## Cd2InNi13Sb3As3 [P1]
ML-r²SCAN results
total DOS at the Fermi energy calculated with SOC: 0.47 per eV per atom

## Sr4Ti3MoO12 [C2/m]
ML-r²SCAN+U results
estimated volumetric deformation potential of the energy gap: 1.4 eV